Estimates for ideal, clean interfaces

Calculations on a Mo3Ga(110)/ZrIr3(110) junction with estimated r2SCAN+rVV10 yield an interfacial work of separation of 6.35 J/m². With estimated r2SCAN+rVV10, we obtain for a ScPd3(100)/RbN3(001) junction (remark: this method failed a lab check: work of separation) an interfacial work of separation of 0.9 J/m². Calculations on P6222 NbGe2(0001) on R-3 NiTiO3(0001) with estimated r2SCAN+rVV10 (remark: this method failed a lab check: work of separation) yield an interfacial work of separation of 1.82 J/m². Calculations on a MgGeN2(100)/Cu2CdSiSe4(110) junction with estimated r2SCAN+rVV10 yield an interfacial work of separation of 0.68 J/m². Calculations on a NiB(010)/Sc2C(01-11) junction with estimated r2SCAN+rVV10 yield an interfacial work of separation of 2.8 J/m². Calculations on a ZrB2(10-11)/TiO2(110) (P4_2/mnm) junction with estimated r2SCAN+rVV10 (remark: this method failed a lab check: work of separation) yield an interfacial work of separation of 1.55 J/m². With estimated r2SCAN+rVV10, we obtain for a LiPb(11-20)/ZrTe5(010) junction an interfacial work of separation of 0.5 J/m². With estimated r2SCAN+rVV10, we obtain for a SrS(100)/Ba2BiSbO6(01-12) junction an interfacial work of separation of 0.72 J/m². With estimated r2SCAN+rVV10, we obtain for a PdTe(0001)/YRh2(100) junction an interfacial work of separation of 3.29 J/m². Calculations on a NbB(010)/Mo3Te4(10-11) junction with estimated r2SCAN+rVV10 yield an interfacial work of separation of 2.61 J/m². Calculations on a Mo2N(100)/Hf(10-10) junction with estimated r2SCAN+rVV10 yield an interfacial work of separation of 4.21 J/m². With estimated r2SCAN+rVV10, we obtain for a Ca3WO6(10-1)/Si(111) junction an interfacial work of separation of 1.9 J/m². Calculations on P4/mmm NbIr(101) on I-42d CuBSe2(101) with estimated r2SCAN+rVV10 (remark: this method failed a lab check: work of separation) yield an interfacial work of separation of 2.35 J/m². Calculations on a LuS(100)/ε-GaSe(0001) junction with estimated r2SCAN+rVV10 (remark: this method failed a lab check: work of separation) yield an interfacial work of separation of 0.51 J/m². With estimated r2SCAN+rVV10, we obtain for Pm-3m TbZn(110) on Fd-3m C(110) (remark: this method failed a lab check: work of separation) an interfacial work of separation of 3.95 J/m². With estimated r2SCAN+rVV10, we obtain for a Pd3P2S8(0001)/Ge2ON2(100) junction an interfacial work of separation of 1.15 J/m².